This document contains no calculations or measurements, only machine-learned estimates of what each named method would give. Some random noise has been added.

Checked the ML-predicted r²SCAN impurity-modified work of separation for In(101)/HfC(001) with an amount of O equivalent to 1 ML between film and substrate (remark: not checked against measurements) and got 1.7 J m-2.
The ML-predicted r²SCAN+rVV10 value of the work of adhesion (energy per area to part the interface into relaxed surfaces, leaving the impurity where the energy is lower) for the Au(001)/IrSi(011) interface with 13.7 F atoms per square nanometre (remark: this method has passed no lab check, and failed one on pairs that react) is 0.2 J m-2.
Property: impurity-modified work of separation; system: Pb(111) on AlF₃(011̄2) with 5.2 atoms/nm² of Ti where the two meet (remark: not checked against measurements); ML-predicted r²SCAN value: 0.0 J m-2.
As for Mo(110) bonded to LiF(001) with N at 7.9 atoms per nm² in between (remark: not checked against measurements), the work of separation (relaxed separated slabs minus the joined interface, per unit area, with the impurity on its preferred side) with ML-predicted r²SCAN comes out at 0.11 J m-2.
Method: ML-predicted r²SCAN; property: relaxed separation energy per unit area; structure: an interface holding a sheet density of 2.3e14 Cl atoms per cm² between Nb(110) and GaN(101̄0) (remark: not checked against measurements); value: about 1.1 J m-2.
The ML-predicted r²SCAN+rVV10 functional places the relaxed separation energy per unit area for the Nb(110)/V₂C(111) boundary decorated with N at a coverage of 0.50 ML (remark: this method has passed no lab check, and failed one on pairs that react) at 4.29 J m-2.
This section concerns NiAl(110)/ThO₂(111) with 5.3e14 atoms/cm² of O between film and substrate (remark: not checked against measurements), whose relaxed separation work (lower of the values for leaving the impurity on the film or on the substrate) in ML-predicted r²SCAN is about 0.96 J m-2.
Within ML-predicted r²SCAN+rVV10, the work of separation (relaxed, with the impurity staying on whichever surface gives the lower energy) for the Sn(100)/HfGeO₄(001) interface with 10.6 Cl atoms per square nanometre (remark: this method failed a lab check: a work of adhesion's change between two substrates) comes to 0.4 J m-2.
Going by ML-predicted r²SCAN+rVV10, the work of adhesion (energy per area to part the interface into relaxed surfaces, leaving the impurity where the energy is lower) for Ti₅Si₃(101̄0) coated with W(110), with 1.1e15 atoms/cm² of Mn at the boundary (remark: this method has passed no lab check, and failed one on pairs that react) should be 5.0 J m-2.
